ML-r2SCAN+U predicts that monoclinic Ca5ZnO6 (C2/m) has a single-crystal elastic constant C66 of 68.2 GPa.
ML-r2SCAN predicts that Cu2V2O7 (C2/c) has a single-crystal elastic constant C66 of 28.0 GPa.
ML-r2SCAN predicts that La2NiCu (Amm2) has a single-crystal elastic constant C66 of 10.7 GPa.
ML-r2SCAN predicts that tetragonal PdPt3Se4 (P4_2/mmc) has a single-crystal elastic constant C66 of 11.1 GPa.
ML-r2SCAN predicts that HfCo2NiRh (I4/mmm) has a single-crystal elastic constant C66 of 109.0 GPa.
ML-r2SCAN+rVV10 and r2SCAN gives Ag2SnTeSe2 (Imm2) a single-crystal elastic constant C66 of 1.8 GPa.
ML-r2SCAN gives Ti2Ni9Ga (P4/mmm) a single-crystal elastic constant C66 of 136.5 GPa.
ML-r2SCAN predicts that monoclinic ZrTaBe14Co6 (C2) has a single-crystal elastic constant C66 of 131.8 GPa.
ML-r2SCAN predicts that Ca3Ta2Zn4 (C2/m) has a single-crystal elastic constant C66 of 36.3 GPa.
ML-r2SCAN predicts that tetragonal YbLa2Mn6Ge6 (I4/mmm) has a single-crystal elastic constant C66 of 52.3 GPa.
ML-r2SCAN predicts that monoclinic TiGe3 (C2/c) has a single-crystal elastic constant C66 of 75.8 GPa.
ML-r2SCAN gives tetragonal Sc2PdMo8 (P4/mmm) a single-crystal elastic constant C66 of 71.8 GPa.
ML-r2SCAN+rVV10 gives Cs2Pt3US6 (Fmmm) a single-crystal elastic constant C66 of 15.5 GPa.
ML-r2SCAN gives tetragonal LaYNb2O8 (I-4m2) a single-crystal elastic constant C66 of 14.5 GPa.
ML-r2SCAN gives monoclinic Rb5Zn4Co6S10 (P2/m) a single-crystal elastic constant C66 of 19.1 GPa.
ML-r2SCAN gives tetragonal VNi4Pt4 (I4/mmm) a single-crystal elastic constant C66 of 70.2 GPa.
ML-r2SCAN+rVV10 predicts that monoclinic LaY2ZrP4 (P2/m) has a single-crystal elastic constant C66 of 65.4 GPa.
ML-r2SCAN gives tetragonal Sr2Ca3La5Co3Pd2 (P4mm) a single-crystal elastic constant C66 of 17.2 GPa.
ML-r2SCAN predicts that tetragonal Sr2LaY2O7 (I4/mmm) has a single-crystal elastic constant C66 of 48.4 GPa.
ML-r2SCAN+U gives triclinic K3MnO3 (P-1) a single-crystal elastic constant C66 of 20.8 GPa.
ML-r2SCAN+rVV10 predicts that monoclinic Mg5Zn5InCuS12 (P2_1/m) has a single-crystal elastic constant C66 of 28.7 GPa.
ML-r2SCAN predicts that Hf7S12 (P-1) has a single-crystal elastic constant C66 of 46.5 GPa.
ML-r2SCAN+rVV10 predicts that monoclinic Re2H13C11N2ClO (C2/m) has a single-crystal elastic constant C66 of 7.1 GPa.
ML-r2SCAN gives tetragonal LaCoPtAl2 (I-4m2) a single-crystal elastic constant C66 of 44.6 GPa.